Estimated by a model fitted to DFT

We ran ML-predicted r2SCAN+rVV10 on cubic YH2(110) grown on rhombohedral RbIO3(11-20) (remark: this method failed a lab check: work of separation) and found that its ideal work of separation (W_sep) is 2.41 J m-2.
We ran ML-predicted r2SCAN+rVV10 on tetragonal MoO2(101) grown on rhombohedral InF3(11-20) (remark: this method failed a lab check: work of separation) and found that its ideal work of separation (W_sep) is 1.78 J m-2.